Predictions of a model fitted to DFT for possibly hypothetical materials (not simulated directly).

ML-r²SCAN gives the (011) surface of La2WN3 [Immm] a H adsorption energy (r2SCAN) of -0.9 eV.
an ML model of the study of adsorption in HSE06 (starting from r2SCAN's structures) gives the (001) surface of YTiNbMo2O12 [Cm] a HSE06-calculated hydrogen adsorption energy ΔE_H of -0.4 eV.
ML-r²SCAN gives Pd4InBi7 [Pmm2, #25] a predicted electronic band gap of 0.0 eV.
ML-optB86b-vdW gives HgSbTe [P3m1, #156] a formation energy per atom of 0.0 eV per atom.